- Rh(111) in contact with Nb2C(01−11) (anti-CdI2 structure): ML-r2SCAN+rVV10 (remark: this method failed a lab check) work of separation 4.76 J/m²
- SrCa2N2 in Pbcn, orthorhombic: ML-r2SCAN+U shear modulus 34.1 GPa
- Ti3SiBiO9 in P-1, at 300 K: ML-DFT (r2SCAN) isotopically pure lattice thermal conductivity 3.23 W/(m K)
- Ba9Mg6Ag3Sn12Au5 in P4/mmm: ML-DFT (r2SCAN) formation energy -0.63 eV per atom
- BiIBr4 in C2/c, monoclinic, (010) slab: ML-r2SCAN+D4 surface energy 0.09 J/m²
- Mg2SiS4 in Pnma, Be on Si's site, in the growth that favours it most: ML-r2SCAN with HSE06 band edges (remark: further charges may be stable) formation energy with Fermi level in mid gap 0.83 eV
- Tl2MoBr6 in I4/m, tetragonal: ML-r2SCAN+U+rVV10 mean electron effective mass 1.36 electron masses
- B2TeSe4 in I4/m, tetragonal: ML-r2SCAN and r2SCAN+rVV10 electronic permittivity 9.8
- Mg2ZnB2C3 in Amm2: ML-hybrid DFT (HSE06) predicted band gap 0.29 eV
- In0.75Al0.25As/In0.5Al0.5As0.25P0.75 on InP(110): ML-HSE06 + SOC (remark: this method failed a lab check) electron barrier from the first layer into the second 0.43 eV
- melt-quenched amorphous 48.1Al2O3·31.1SrO·20.7GeO2: an ML model of a learned potential density 3.37 g/cm³
- ThTiO4 in P-1, triclinic, (001) slab: ML-DFT (r2SCAN) ionization potential 6.97 eV
- ordered GaSb0.125As0.875 in F-43m, cubic, interstitial As: ML-r2SCAN with HSE06 band edges (remark: further charges may be stable) transition level above valence band (0/-1) 0.62 eV
- LaScO3/Ag0.5K0.5TaO3 heterojunction, strained to LaInO3 (001): an ML model of a dielectric-dependent hybrid + SOC (remark: this method failed a lab check) hole barrier from the first layer into the second -0.29 eV
- melt-quenched amorphous Fe43Ba22P20H15: ML-DFT (r2SCAN) (remark: a learned potential made the glass) density 5.22 g/cm³
- CaMnOS in P63mc: ML-DFT (r2SCAN) (remark: without LO-TO splitting) highest zone-center phonon frequency 582 cm⁻¹